Surrogate-model predictions

film of TiAl(001) on RuAl2(111) by ML-estimated r2SCAN+rVV10 (remark: this method failed a lab check: work of separation) → ideal work of separation 3.41 J/m²
film of TiSi2(111) (Fddd) on Pt3Si(110) by ML-estimated r2SCAN+rVV10 → ideal work of separation 3.43 J/m²